# Values estimated by a neural network for known or invented materials (not first-principles results)

[ML-DFT-r2SCAN] Sr₂LaTh₉Ge₂₄Ru₂₄ [P4/mmm]: energy of the lowest non-ferromagnetic order relative to the ferromagnetic state = 0 meV per magnetic atom
[ML-r2SCAN shifted to the HSE06 gap] monoclinic Rb₂Cr₂O₇ [P2₁/c]: refractive index at 589 nm = 1.95